Output of a DFT surrogate for known or invented materials

With ML-r2SCAN with HSE06 band edges, we obtain for CaSi on top of F-terminated diamond(100) (remark: this method failed a lab check) an electron injection barrier of 0.40 eV.
With ML-r2SCAN+U, we obtain for the (0001) facet of rhombohedral Ni4O3(O2) [#166] a valence band maximum below the vacuum level of 5.11 eV.
Calculations on tetragonal calcium scandium germanide CaScGe [#129] with ML-PBEsol yield a bulk modulus B0 of 55 GPa.
With ML-r2SCAN, we obtain for monoclinic In4As2Se3 [#4] a predicted energy gap of 0.74 eV.
Calculations on CaAs2O6·4H2O [P-1] with ML-r2SCAN yield an electron effective mass of 0.55 m₀.
With ML-HSE06, we obtain for the point defect Tl_Pb in tetragonal Pb2B2S5 [#92] (remark: further charges may be stable) an E(0/-) - E_VBM of 0.45 eV.
With ML-HSE06, we obtain for amorphous Si61La29Ti10 oxide (remark: a learned potential made the glass) a predicted Eg including tail states of 4.98 eV.
With ML-r2SCAN, we obtain for a dilute Rh solute in Cr [Im-3m] a heat of solution ΔH_sol from the pure element of 0.19 eV.
Calculations on In(SO4)(OH) [P21/c] with ML-r2SCAN+U yield a shear elastic modulus of 31.3 GPa.
Calculations on tetragonal rubidium magnesium hydride Rb3MgH5 [#140] with ML-r2SCAN yield a static εr of 8.1.
Calculations on Ti4InGa5 [R-3m] with ML-r2SCAN yield a bulk modulus B0 of 112 GPa.
Calculations on RbPuP2S7 [P21/c] with ML-r2SCAN (remark: without LO-TO splitting) yield an ω_max(Γ) of 622 cm⁻¹.
With an ML model of a dielectric-dependent hybrid + SOC, we obtain for the β-Al0.75In0.5Ga0.75O3/β-(InxGa1−x)2O3 (x = 0.125) heterojunction on β-Al0.5Ga1.5O3(001) (remark: this method failed a lab check) a barrier height for electrons going from β-Al0.75In0.5Ga0.75O3 to β-In0.25Ga1.75O3 of -0.18 eV.
Calculations on the hexagonal NbSi2(10-11)/rhombohedral Y6WO12(11-20) interface with ML-r2SCAN+rVV10 (remark: this method failed a lab check) yield an interface separation energy of 1.22 J m⁻².
Calculations on monoclinic magnesium beryllium hydride MgBeH4 [#9] with ML-rev-vdW-DF2 yield a predicted energy gap of 3.96 eV.
With ML-r2SCAN, we obtain for ErPt2 on InGaAs2(001) a γ_int of 0.45 J m⁻².
Calculations on the (100) facet of tetragonal Au9GeCr17 [#119] with ML-r2SCAN yield a γ_surf of 1.49 J m⁻².
With ML-r2SCAN, we obtain for amorphous Si71La12Al11Co6 oxide (remark: a learned potential made the glass) a static dielectric constant of 6.42.
Calculations on CoSi on top of c-BN(001) with ML-r2SCAN with HSE06 band edges (remark: this method failed a lab check) yield an electron injection barrier of 3.07 eV.
Calculations on Mn3O2(OH)2 [I213] (at 300 K) with ML-r2SCAN+U yield a kL (no isotope scattering) of 5.4 W m-1 K-1.
With ML-r2SCAN+rVV10 with HSE06 band edges, we obtain for L21 Co2FeAl(100) on a rhombohedral BaTiF6(10-10) substrate (remark: this method failed a lab check) an electron injection barrier of 0.51 eV.
With ML-r2SCAN, we obtain for the (01-12) surface of In2Ta2NbS6 [R32] a γ_surf of 0.54 J m⁻².
With ML-r2SCAN, we obtain for orthorhombic ordered BaLaZn0.5Hg0.5In2 [#71] a free-carrier plasma frequency of 2.31 eV.
With ML-r2SCAN, we obtain for trigonal Th2N2S [#164] (300 K) a kL (no isotope scattering) of 17.9 W m-1 K-1.